C$_{5}$Hg$_{2}$Zr$_{6}$ in R$\bar{3}$m, #166
functional: ML-DFT (PBEsol)
G: 91 GPa

In$_{2}$PSb in P$\bar{4}$m2, #115
functional: ML-r2SCAN+rVV10
G: 26.5 GPa

ScVB4 in Pbam
functional: ML-DFT (r2SCAN)
G: 214 GPa

Ca$_{3}$O$_{9}$ScTi$_{2}$ in Cmcm, #63
functional: ML-r2SCAN+U
G: 83 GPa